Estimates for ideal, clean interfaces

* I4/mmm In(110) on P213 RhSi(111): surrogate r²SCAN+rVV10 interface separation energy 2.6 J/m2
* film of hexagonal ScTe(10-13) on trigonal CaZn₂P₂(0001): surrogate r²SCAN+rVV10 (remark: this method failed a lab check: work of separation) interface separation energy 1.3 J/m2
* film of face-centered cubic Au(100) on orthorhombic SrSnO₃(010): surrogate r²SCAN+rVV10 (remark: this method failed a lab check: work of separation) interface separation energy 1.2 J/m2
* film of cubic MgAu(110) on face-centered cubic Ni(111): surrogate r²SCAN+rVV10 interface separation energy 2.9 J/m2
* C2/m Ni3Sn4(100) on Cmce KO(110): surrogate r²SCAN+rVV10 (remark: this method failed a lab check: work of separation) interface separation energy 1.1 J/m2
* film of orthorhombic MgTi₂O₅(001) on rhombohedral MgCO₃(10-14): surrogate r²SCAN+rVV10 interface separation energy 0.9 J/m2
* film of orthorhombic Cu₂SnTe₃(121) on L12-ordered CuAu₃(111): surrogate r²SCAN+rVV10 interface separation energy 1.2 J/m2
* P63mc GaN(10-10) on P4/nbm BaAl2Te4(100): surrogate r²SCAN+rVV10 interface separation energy 0.4 J/m2
* P63/mmc Ti2InN(0001) on Fm-3m LiBr(100): surrogate r²SCAN+rVV10 (remark: this method failed a lab check: work of separation) interface separation energy 0.8 J/m2
* film of NaCl-type NdSb(100) on hexagonal WN(0001): surrogate r²SCAN+rVV10 interface separation energy 3 J/m2
* film of monoclinic Nb₆C₅(11-1) on tetragonal CuAl₂(101): surrogate r²SCAN+rVV10 interface separation energy 3.1 J/m2
* film of hexagonal BaAg₅(11-21) on rhombohedral ZnPtF₆(01-12): surrogate r²SCAN+rVV10 (remark: this method failed a lab check: work of separation) interface separation energy 2.2 J/m2